Surrogate-model predictions

When SrSnO3 (001) covered by Au (001) is calculated with surrogate r2SCAN+rVV10 (remark: this method failed a lab check: a work of adhesion's change between two substrates), the work of interfacial separation per unit area is 1.24 J/m^2.
When P63/mmc Nb4AlC3(0001) on R-3m BaTiF6(11-20) is calculated with surrogate r2SCAN+rVV10 (remark: this method failed a lab check: work of separation), the interface separation energy is 0.61 J/m^2.
We ran surrogate r2SCAN+rVV10 on Pm-3m TbHg(110) on R3m GeTe(11-20) (remark: this method failed a lab check: work of separation) and found that its interface separation energy is 1.58 J/m^2.
When Ti2AlN (0001) (P63/mmc) on Sn (100) (I41/amd) is calculated with surrogate r2SCAN+rVV10, the interface separation energy is 3.3 J/m^2.
We ran surrogate r2SCAN+rVV10 on YNi2 (100) (Fd-3m) on In (001) (I4/mmm) and found that its interface separation energy is 2.48 J/m^2.
We ran surrogate r2SCAN+rVV10 on Co (0001) (P63/mmc) on HfPdSn (100) (F-43m) (remark: this method failed a lab check: work of separation) and found that its interface separation energy is 3.41 J/m^2.
When Co2MnGe (110) (Fm-3m) on Ta3Al2C (110) (P4132) is calculated with surrogate r2SCAN+rVV10, the interface separation energy is 4.17 J/m^2.
When La(111) on RuO2(110) (rutile structure) is calculated with surrogate r2SCAN+rVV10 (remark: this method has passed no lab check, and failed one on pairs that react), the work of interfacial separation per unit area is 4.7 J/m^2.
When WB (110) covered by Hf (0001) is calculated with surrogate r2SCAN+rVV10 (remark: this method has passed no lab check, and failed one on pairs that react), the work of interfacial separation per unit area is 4.81 J/m^2.
We ran surrogate r2SCAN+rVV10 on Sc5Si3 (10-10) (P63/mcm) on RbYS2 (10-14) (R-3m) (remark: this method failed a lab check: work of separation) and found that its interface separation energy is 1.01 J/m^2.
When LiI (100) (Fm-3m) on Te (10-10) (P3121) is calculated with surrogate r2SCAN+rVV10, the interface separation energy is 0.21 J/m^2.
We ran surrogate r2SCAN+rVV10 on Ba4Sb2O (001) (I4/mmm) on C (110) (Fd-3m) and found that its interface separation energy is 1 J/m^2.
When MgO (100) (Fm-3m) on K2PdCl6 (100) (Fm-3m) is calculated with surrogate r2SCAN+rVV10, the interface separation energy is 0.27 J/m^2.
We ran surrogate r2SCAN+rVV10 on Fm-3m Cu(111) on P4/mmm TiAl(001) and found that its interface separation energy is 4.06 J/m^2.
When TiGa3 (112) (I4/mmm) on LaFeO3 (100) (Pnma) is calculated with surrogate r2SCAN+rVV10 (remark: this method failed a lab check: work of separation), the interface separation energy is 1.51 J/m^2.
When Cs2S (101) (Pnma) on SrSb2O6 (10-11) (P-31m) is calculated with surrogate r2SCAN+rVV10, the interface separation energy is 0.47 J/m^2.
When BaO (001) covered by Cr (110) is calculated with surrogate r2SCAN+rVV10 (remark: this method failed a lab check: a work of adhesion's change between two substrates), the work of interfacial separation per unit area is 1.03 J/m^2.
When TaN (11-20) (P-62m) on AgAlTe2 (110) (I-42d) is calculated with surrogate r2SCAN+rVV10 (remark: this method failed a lab check: work of separation), the interface separation energy is 0.87 J/m^2.
When Im-3m Cs(100) on P4/nmm BiOBr(001) is calculated with surrogate r2SCAN+rVV10 (remark: this method failed a lab check: work of separation), the interface separation energy is 0.71 J/m^2.
We ran surrogate r2SCAN+rVV10 on Ti3AlC (100) (Pm-3m) on Ag (110) (Fm-3m) and found that its interface separation energy is 2.45 J/m^2.
We ran surrogate r2SCAN+rVV10 on P63/mmc ZrNi3(10-10) on Pnma Cr3C(001) and found that its interface separation energy is 4.89 J/m^2.
We ran surrogate r2SCAN+rVV10 on IrO2 (100) (P42/mnm) on MoSi2 (001) (I4/mmm) and found that its interface separation energy is 3.51 J/m^2.
We ran surrogate r2SCAN+rVV10 on Fd-3m LaPt2(111) on P63mc AlN(11-20) (remark: this method failed a lab check: work of separation) and found that its interface separation energy is 2.11 J/m^2.
We ran surrogate r2SCAN+rVV10 on Al (110) (Fm-3m) on KCuO2 (110) (Cmcm) (remark: this method failed a lab check: work of separation) and found that its interface separation energy is 1.11 J/m^2.
When TiSi2 (010) (Fddd) on Al (100) (Fm-3m) is calculated with surrogate r2SCAN+rVV10, the interface separation energy is 2.4 J/m^2.
We ran surrogate r2SCAN+rVV10 on PbI2 (0001) (P63mc) [4H polytype] on C (111) (Fd-3m) and found that its interface separation energy is 0.58 J/m^2.
When P6/mmm VB2(10-11) on P42/mnm GeO2(100) is calculated with surrogate r2SCAN+rVV10 (remark: this method failed a lab check: work of separation), the interface separation energy is 1.25 J/m^2.
We ran surrogate r2SCAN+rVV10 on BaTiO3 (11-20) (R3m) on Ca3AsN (100) (Pnma) and found that its interface separation energy is 0.95 J/m^2.
We ran surrogate r2SCAN+rVV10 on I4/mcm V5Si3(101) on P63/mmc Na3Sb(0001) (remark: this method failed a lab check: work of separation) and found that its interface separation energy is 1.2 J/m^2.
We ran surrogate r2SCAN+rVV10 on CaZrO3 (001) (Pnma) on BaTiO3 (100) (P4mm) and found that its interface separation energy is 1.6 J/m^2.
We ran surrogate r2SCAN+rVV10 on TaAs2 (20-1) (C2/m) on Gd2BiO2 (001) (I4/mmm) and found that its interface separation energy is 2.66 J/m^2.
When KrF2 (112) (I4/mmm) on ZrO2 (100) (P42/nmc) is calculated with surrogate r2SCAN+rVV10, the interface separation energy is 0.84 J/m^2.